Values estimated by a neural network for real and hypothetical materials (not simulated directly).

Calculations on NiZn(101) (P4/mmm) with ML-RPBE yield a DFT-RPBE OH adsorption energy of 0.10 eV.
Calculations on Li$_{3}$Ta$_{4}$O$_{12}$ (P$\bar{4}$2$_{1}$m) with ML-r²SCAN yield a ΔH$_{f}$ of -2.86 eV per atom.
Calculations on MoP(10$\bar{1}$0) on top of La$_{2}$BiO$_{2}$(101), lattice match 2 with ML-r2SCAN+rVV10 (remark: this method failed a lab check) yield an interfacial work of separation of 1.23 J/m^2.
Calculations on amorphous Si–As–S (3 at.% Si, 3 at.% As and 94 at.% S) with ML-HSE (remark: a learned potential made the glass) yield an estimated electronic gap not counting tail states of 3.32 eV.
With ML-r²SCAN, we obtain for crystalline CuMg in contact with amorphous ZrO$_{2}$ (remark: a learned potential made the glass) an unrelaxed work of adhesion of 2.35 J/m^2.
Calculations on amorphous Si-B-Mg-O-N (cation ratio Si:B:Mg = 53:26:21, N/(N+O) = 0.43) with ML-r2SCAN with HSE06's shift (remark: a learned potential made the glass; this method failed a lab check) yield an estimated optical band gap (Tauc) of 5.24 eV.
Calculations on a missing samarium atom in Sm$_{3}$O$_{2}$S$_{3}$ (C2/c) (in the growth that favours it most) with ML-r2SCAN+rVV10 with HSE06 band edges (remark: further charges may be stable) yield a defect formation energy at mid-gap of 2.41 eV.
With ML-r²SCAN, we obtain for HfNb3Fe2N3 (P4/nmm) a bulk resistivity at room temperature of 48 uOhm cm.